Sb₁₆Se₃ (space group R-3m), (10-119) surface plane
functional: ML-r2SCAN+rVV10
γ_surf: 0.49 J/m²

TiCrRuGa (space group F-43m)
functional: ML-r²SCAN
intraband plasma frequency: 0.49 eV